Output of a DFT surrogate for possibly hypothetical materials (not simulated directly).

ML-r²SCAN with HSE06 band edges run on Dy3CuGeSe7 (P6_3), La replacing Dy (remark: further charges may be stable; 4f levels left out) finished: acceptor ionization energy (0/-1) = 2.15 eV
an ML model of the study of adsorption in HSE06 (starting from r²SCAN's structures) run on (10-14)-oriented ZnGeO3 surface (R-3) finished: OH adsorption energy (HSE06) = 1.86 eV
ML-r²SCAN with HSE06's shift run on melt-quenched amorphous Ta0.48Si0.33B0.19O2.15 (remark: a learned potential made the glass; this method failed a lab check) finished: estimated Tauc optical gap = 5.04 eV
ML-r²SCAN run on Li4CaPt2S7 (P3_2) finished: hole effective mass = 1.91 m0